Sr4SnN4 (P-1)
functional: ML-r2SCAN+rVV10
mean κ_lat at 300 K with no phonon–isotope scattering (r2SCAN phonon BTE): 2.91 W/mK

LaCuZnP2 (P3m1)
functional: ML-r2SCAN+rVV10
mean κ_lat at 300 K with no phonon–isotope scattering (r2SCAN phonon BTE): 5.2 W/mK

lead titanate (PbTiO3) (Cmc21), temperature: 300
functional: ML-r2SCAN meta-GGA
mean κ_lat at 300 K with no phonon–isotope scattering (r2SCAN phonon BTE): 2.86 W/mK

TeAs6S6O2 (P1)
functional: ML-r2SCAN+rVV10
mean κ_lat at 300 K with no phonon–isotope scattering (r2SCAN phonon BTE): 1.02 W/mK

Mg2CdTe3 (Imm2), temperature: 300
functional: ML-r2SCAN meta-GGA
mean κ_lat at 300 K with no phonon–isotope scattering (r2SCAN phonon BTE): 6.3 W/mK

Ti6Mn4Ge3H14C7O30 (P3c1), at 300 K
functional: ML-r2SCAN meta-GGA
isotopically pure κ_ph: 2.57 W/mK

AgCuHgSnS4 (I-4), at 300 K
functional: ML-r2SCAN+rVV10
isotopically pure κ_ph: 0.80 W/mK

BaSr4O5 (R-3m), temperature: 300
functional: ML-r2SCAN meta-GGA
mean κ_lat at 300 K with no phonon–isotope scattering (r2SCAN phonon BTE): 4.3 W/mK

La2MoO6 (C2/c), temperature: 300
functional: ML-r2SCAN meta-GGA
mean κ_lat at 300 K with no phonon–isotope scattering (r2SCAN phonon BTE): 2.37 W/mK

RbCrSc2O7 (P2/c), at 300 K
functional: ML-r2SCAN+U
isotopically pure κ_ph: 1.70 W/mK

potassium calcium bromide (KCaBr3) (Pnma), at 300 K
functional: ML-r2SCAN+rVV10
isotopically pure κ_ph: 0.57 W/mK

aluminum arsenate (AlAsO4) (P63/m)
functional: ML-r2SCAN meta-GGA
mean κ_lat at 300 K with no phonon–isotope scattering (r2SCAN phonon BTE): 6.3 W/mK